Approximate values: calculated results with some random noise added.

Approximate r2SCAN (VASP, relaxed) change in n-type Schottky barrier height for indium replacing silicon at site 4 (surrounded by 2 Hf and 4 Si) in atomic plane 2 of sample 3 of an amorphous Hf0.50Si0.50 contact on silicon: 0.01 eV.
Evaluating the change in n-type Schottky barrier height for a-Ti0.33Si0.67/Si (contact sample 1, dopant: Se_Si, plane 2, site 1, NN: 4 Si) with approximate r2SCAN (VASP, relaxed) gives about -0.40 eV.
In the approximate r2SCAN (VASP, relaxed, spin orbit: False) description of interstitial In in the amorphous film of an a-Ti0.50(Si,Ge)0.50/Si0.5Ge0.5 contact (site 2, 3 Ge and 4 Si neighbors, sample 15), the change in n-type Schottky barrier height is about -0.2 eV.
Note on In for Si in plane 5 (site 1, with 4 Si as neighbours) at a contact of amorphous Ti0.50Si0.50 on Si, sample 10: change in n-type Schottky barrier height with approximate r2SCAN (VASP, relaxed, force limit: 0.01, spin orbit: False) is 0.89 eV.
With approximate HSE06 + spin-orbit coupling, the change in n-type Schottky barrier height for the Sb-for-Si substitution in layer 4 of a-Ti0.50(Si,Ge)0.50/Si0.5Ge0.5 interface sample 21 (site 1, NN: 1 Ge + 3 Si) is about -0.6 eV.
